At the ML-DFT-r2SCAN level, Sc2Sr2GeO7 in P21, monoclinic shows a hole mass of 4.9 m_e. At the ML-r2SCAN+rVV10 level, Rb4Te3 in Cmcm, orthorhombic shows a hole mass of 2.60 m_e. At the ML-DFT-r2SCAN level, Fe4Sc8PuCe3O32 in P-6, hexagonal shows a hole mass of 6.0 m_e. At the ML-r2SCAN+rVV10 level, VTlRbS3 in P-1, triclinic shows a hole mass of 3.4 m_e. At the ML-DFT-r2SCAN level, ordered Sr2Ge0.5Si0.5 in R-3m, rhombohedral shows a hole mass of 1.86 m_e. At the ML-DFT-r2SCAN level, AlBe2RbF8 in R-3m, rhombohedral shows a hole mass of 13.4 m_e. At the ML-r2SCAN+U level, TiCrAl2Cu6O10 in P1, triclinic shows a hole mass of 5.8 m_e. According to ML-r2SCAN+rVV10, Cs2SiS2Se in Cc, monoclinic has a hole mass of 5.8 m_e. According to ML-r2SCAN+U, NpIn2I2Br4 in I4/mmm, tetragonal has a hole mass of 1.20 m_e. According to ML-DFT-r2SCAN, Tl3Lu2NaSe2O11 in Fddd, orthorhombic has a hole mass of 2.20 m_e. According to ML-DFT-r2SCAN, NbMgLaSrO6 in I-4, tetragonal has a hole mass of 2.92 m_e. According to ML-r2SCAN+rVV10, Ga4Na24Sb9As3 in P213, cubic has a hole mass of 2.11 m_e. According to ML-r2SCAN+rVV10, C16H15N3 in P-1, triclinic has a hole mass of 7.8 m_e. At the ML-DFT-r2SCAN level, Cr2Tl2O7 in P-1, triclinic shows a hole mass of 3.3 m_e. According to ML-HSE06 with spin-orbit coupling where it matters, averaged at 300 K, over all directions, Mo3Zn4MnO15 in C2/m, monoclinic has a mean hole mass in HSE06 of 3.8 mₑ. According to an ML model of a calculation of effective masses (r2SCAN on HSE06's structure, without spin-orbit coupling), Sr2HfSnB4O12 in R-3 has a mean hole mass of 5.4 mₑ. At the ML-DFT-r2SCAN level, Mg7Sr2F18 in P-1, triclinic shows a hole mass of 19.3 m_e. According to ML-DFT-r2SCAN, Fe5La3O12 in Ia-3d, cubic has a hole mass of 2.20 m_e. At the ML-DFT-r2SCAN level, Na5IF4 in C2/m, monoclinic shows a hole mass of 1.91 m_e. At the ML-DFT-r2SCAN level, RhTi4La3O14 in Imma, orthorhombic shows a hole mass of 4.0 m_e. At the ML-r2SCAN+rVV10 level, C8H9LaO3 in P21, monoclinic shows a hole mass of 6.1 m_e. According to ML-DFT-r2SCAN, GaRbH3 in P-1, triclinic has a hole mass of 2.13 m_e. At the ML-DFT-r2SCAN level, Li3As in Fm-3m, cubic shows a hole mass of 0.47 m_e. At the ML-r2SCAN+rVV10 level, InOCl in Pmmn, orthorhombic shows a hole mass of 1.84 m_e. At the ML-HSE06 with spin-orbit coupling where it matters, averaged at 300 K, over all directions level, Tl2BaS4 in C2/m, monoclinic shows a mean hole mass in HSE06 of 1.09 mₑ. At the ML-r2SCAN+rVV10 level, In5CuSe8 in C2, monoclinic shows a hole mass of 1.03 m_e. At the ML-r2SCAN+rVV10 level, C28H20Cl2HgN8O2 in P-1, triclinic shows a hole mass of 7.9 m_e. According to ML-r2SCAN+rVV10, Al2Zn2PN5 in P21, monoclinic has a hole mass of 1.58 m_e. According to ML-r2SCAN+U+rVV10, CuPb2(BO3)2 in C2/m has a hole mass of 3.20 m_e. According to ML-r2SCAN+rVV10, BiMg2LiTe in I212121, orthorhombic has a hole mass of 0.68 m_e. At the ML-r2SCAN+rVV10 level, GaAlZnTe2Se2 in P-1, triclinic shows a hole mass of 0.63 m_e. At the ML-r2SCAN+rVV10 level, PtCu2Cl6 in R-3, rhombohedral shows a hole mass of 5.3 m_e.